{"compound": "Cs2LiMnNiBr10", "space_group": "Pbam, no. 55", "method": "ML-r²SCAN+U+rVV10", "formation energy [eV/atom]": -1.15}
{"compound": "Ca3AsN(001)/tetragonal zirconia(100) interface", "method": "ML-r²SCAN+rVV10 with HSE06 band edges", "valence offset (film less substrate) [eV]": 3.80}
{"compound": "NaMgAs", "space_group": "P4/nmm", "method": "ML-r²SCAN", "remark": "without LO-TO splitting", "highest zone-center phonon frequency [cm-1]": 317}
{"compound": "amorphous SiO2–HfO2 dielectric stack whose Ca–Sc–O interlayer contains 3.6×10¹⁴ cations per square centimetre (50% Ca and 50% Sc)", "method": "ML-r²SCAN", "remark": "a learned potential made the glass; this method failed a lab check; the HfO2 is largely crystalline", "threshold shift [V]": -0.524}
{"compound": "aluminum arsenite (AlAsO3)", "space_group": "Pnma, no. 62", "method": "ML-r²SCAN", "electronic permittivity by r2SCAN": 4.56}
{"compound": "Cr4Mo2O9", "space_group": "P-3c1, no. 165", "method": "ML-r²SCAN+U and HSE06", "electronic permittivity": 5.87}
{"compound": "Cs3Tl2F9", "space_group": "P63/mmc, no. 194", "system": "300 K", "method": "ML-r²SCAN", "isotopically pure lattice thermal conductivity [W/(m K)]": 0.53}
{"compound": "SiAlON glass (27.7 at.% Si, 11.9 at.% Al, 34.4 at.% O and 26 at.% N)", "method": "ML-r²SCAN with HSE06's shift", "remark": "a learned potential made the glass; this method failed a lab check", "predicted Tauc gap [eV]": 5.30}